We used a machine-learned model to estimate what the named method would give for every value below; these are not calculations or measurements. Some random noise has been added.

The predicted best-site segregation energy (interface minus semiconductor interior) for an interface between Sn (white tin) and Ge(001) containing the Au interstitial (remark: an idealized interface), using estimated r2SCAN, is -3.2 eV.
The short answer is that the estimated HSE06 association energy (energy released on pairing, with all species neutral) for a defect pair in CaF2 (Fm-3m) with an extra B atom between lattice sites next to the Na_Ca substitutional defect is 7.36 eV.
For reference, the estimated HSE06 interstitial trapping energy (energy before capture minus energy after, neutral charge states throughout) for the Pd interstitial attached to a vacancy decorated with four Bi on adjacent substitutional sites in germanium is 0.7 eV.
For the neutral-interstitial binding energy for the vacancy-centred Ge4V cluster in silicon after capturing Co at an interstitial site, the estimated HSE06 value is 3.37 eV.
Entry for a vacant site bordered by four In in substitutional positions in germanium with interstitial Ru attached: estimated HSE06 incremental binding energy (separate cluster and interstitial minus the combined complex, all neutral) = 1.6 eV.
What does estimated r2SCAN+rVV10 give for the work of separation (relaxed separated slabs minus the joined interface, per unit area, with the impurity on its preferred side) of Tl(0001) bonded to O-ended delafossite-type PtCoO2(0001) with 5.6e14 atoms/cm² of O in between (remark: this method has passed no lab check, and failed one on pairs that react)? 2.03 J/m2.
Turning to Bi substituting for N and the O_N substitutional defect in adjacent positions in the BN (F-43m) lattice, the estimated HSE06 defect binding energy (pair and separate parts all uncharged, positive means bound) amounts to 0.1 eV.
The table lists the estimated HSE06 pair dissociation energy (energy needed to split the neutral pair into isolated neutral defects) for Al2O3 (C2/m) with H on the O sublattice sitting right next to one Ag atom in an interstitial position as 4.12 eV.
Entry for Ge occupying one Si site at the Si(001) face beneath a layer of Tl (remark: an idealized interface): estimated r2SCAN segregation energy (energy change on moving the dopant from inside the semiconductor to its most stable interface site) = -0.1 eV.
Using estimated r2SCAN+rVV10, we find that the film-substrate work of separation (including relaxation, with the impurity remaining on the surface where it is more stable) for berlinite-type GaPO4(01-12) coated with Pt(001), with O impurities at 3.7e14 cm⁻² at the boundary (remark: this method failed a lab check: a work of adhesion's change between two substrates) is 1.0 J/m2.
System: a defect pair in monolayer MoS2 with Ta at a site normally held by Mo next to the Pd adatom (remark: all defects neutral); functional: estimated HSE06; binding energy: about 2.1 eV.
Evaluating the segregation energy (best interface site versus semiconductor bulk, negative values favour pile-up) for an interstitial Ni atom at the interface between Sc5Si3 and Si(111) (remark: an idealized interface) with estimated r2SCAN gives -1.7 eV.
For an interstitial Li atom sitting between the amorphous Ca0.8Ge0.2O1.2 film and the SiGe(001) surface (remark: an idealized interface; a learned potential made the glass), estimated r2SCAN gives the segregation energy (best interface site versus semiconductor bulk, negative values favour pile-up) as -1.5 eV.
Method: estimated HSE06; property: pair dissociation energy (energy needed to split the neutral pair into isolated neutral defects); structure: C on the Se sublattice next to an extra Na atom between lattice sites in bulk 2H-WSe2; value: 2.1 eV.
[estimated HSE06] The pair stabilization energy (energy saved by combining two neutral defects into a neutral complex) for Mn occupying one Cd site as a nearest neighbour of Cl substituting for Te in CdTe is 0.61 eV.
Estimated r2SCAN puts the relaxed work of adhesion for Fe(110) in contact with rock salt-type HfC(001) across an interface containing 4.0 atoms of Ti per square nanometre (remark: not checked against measurements) at about 3.2 J/m².
Going by estimated r2SCAN, the bulk-to-interface segregation energy for the Fe3Si/SiGe(110) interface with a substitutional Al atom (remark: an idealized interface) should be about -0.6 eV.
